{"compound": "Fm-3m KCl(100) on Cmc21 Si2N2O(100), fit 3", "method": "ML-r2SCAN+rVV10 with HSE06 band edges", "ΔEv (film relative to the substrate) [eV]": 1.18}